Estimated by a model fitted to DFT

| formula | space group | system | method | remark | result |
|---|---|---|---|---|---|
| 2H-MoS₂ | No. 194 | hydrogen–tellurium defect pair (Hᵢ–Te(S)) | ML-hybrid DFT (HSE06) | shallow levels aren't counted | transition level ε(0/-) measured from the VBM 1.1 eV |
| rutile (TiO₂) | - | phosphorus–fluorine defect pair (P(Ti)–F(O)) | estimated hybrid DFT (HSE06) | shallow levels aren't counted | transition level ε(2+/0) measured from the VBM 3.01 eV |
| theta-Al2O3 | C2/m | In on Al's site next to interstitial Na | surrogate hybrid DFT (HSE06) | shallow levels aren't counted | transition level ε(+/-) measured from the VBM 5.83 eV |
| GaN | - | strontium–arsenic defect pair (Sr(Ga)–As(N)) | estimated hybrid DFT (HSE06) | shallow levels aren't counted | transition level ε(+/0) measured from the VBM 0.8 eV |
| wurtzite BeO | P63mc | Cu on Be's site next to interstitial N | estimated hybrid DFT (HSE06) | shallow levels aren't counted | transition level ε(+/0) measured from the VBM 2.52 eV |
| zinc blende ZnS | No. 216 | tellurium–carbon defect pair (Te(S)–C(S)) | ML-estimated hybrid DFT (HSE06) | shallow levels aren't counted | transition level ε(0/-) measured from the VBM 1.31 eV |
| 3C-SiC | - | oxygen–beryllium defect pair (O(Si)–Be(C)) | ML-predicted hybrid DFT (HSE06) | shallow levels aren't counted | transition level ε(+/0) measured from the VBM 0.43 eV |
| BN | F-43m | Mo on B's site next to interstitial Cl | ML-estimated hybrid DFT (HSE06) | shallow levels aren't counted | transition level ε(2+/+) measured from the VBM 2.42 eV |